Output of a DFT surrogate for possibly hypothetical materials (not calculations):

## Ir2Sn3Sc2Ca6S18 (P-1, triclinic), sulfur antisite on the tin site (S_Sn)
ML-r2SCAN with HSE06 band edges results
remark: further charges may be stable
acceptor level (0/-) above Ev: 1.07 eV

## Al2SbAs (I-42d), O on Sb's site
ML-r2SCAN+rVV10 with HSE06 band edges results
remark: further charges may be stable
acceptor level (0/-) above Ev: 0.79 eV

## Hf2TiPd4Sb4 (I-42m), Rh on Ti's site
ML-DD-RSH-CAM results
remark: further charges may be stable
acceptor level (0/-) above Ev: 0.47 eV

## InSbSi2Te6 (R3, rhombohedral), indium antisite on the silicon site (In_Si)
ML-HSE06 results
remark: further charges may be stable
acceptor level (0/-) above Ev: 0.18 eV

## Ga5In3Sb2S14 (Pbca, orthorhombic), magnesium-for-indium substitution (Mg_In)
ML-HSE06 results
remark: further charges may be stable
acceptor level (0/-) above Ev: 0.50 eV

## SmEuCuS3 (Pnma), Sm vacancy
ML-r2SCAN with HSE06 band edges results
remark: further charges may be stable; 4f levels left out
acceptor level (0/-) above Ev: 0.30 eV

## ScNaTe2 (R-3m, rhombohedral), magnesium-for-scandium substitution (Mg_Sc)
ML-DD-RSH-CAM results
remark: further charges may be stable
acceptor level (0/-) above Ev: 0.03 eV

## Rb3GeAsSe5 (R3, rhombohedral), vacant rubidium site (Va_Rb)
ML-HSE06 results
remark: further charges may be stable
acceptor level (0/-) above Ev: 0.60 eV